## NiRh2Sb3 (P-6m2)
ML-r²SCAN results
remark: without LO-TO splitting
maximum zone-center phonon frequency (no LO-TO splitting): 231 cm^-1

## NaZn2InTe4 (I-42m)
ML-HSEsol results
remark: without LO-TO splitting
maximum zone-center phonon frequency (no LO-TO splitting): 210 cm^-1